# Neural-network predictions (not first-principles results)

* CaPdF6(11-20)/ScNiSb(100): ML-r²SCAN+rVV10 with HSE06 band edges valence band lineup (film measured from the substrate) -3.56 eV
* GeSe(100)/GaAs(111)B: ML-r²SCAN+rVV10 with HSE06 band edges valence band lineup (film measured from the substrate) -0.52 eV
* SnS(100)/YF3(101): ML-r²SCAN+rVV10 with HSE06 band edges valence band lineup (film measured from the substrate) 6.08 eV
* AgCu2PS4(010)/Sm2O2S(01-11): ML-r²SCAN+rVV10 with HSE06 band edges (remark: 4f levels left out) valence band lineup (film measured from the substrate) 0.61 eV
* CaSe(100)/CdGeAs2(101), fit 2: ML-r²SCAN+rVV10 with HSE06 band edges valence band lineup (film measured from the substrate) -0.91 eV
* MoO3(100)/YAlO3(001): ML-r²SCAN+rVV10 with HSE06 band edges valence band lineup (film measured from the substrate) -1.49 eV
* ScNbO4(110)/WSe2(0001): ML-r²SCAN+rVV10 with HSE06 band edges valence band lineup (film measured from the substrate) -2.92 eV
* Sr4As2O(001)/cubic ZnS(110): ML-r²SCAN+rVV10 with HSE06 band edges valence band lineup (film measured from the substrate) 1.46 eV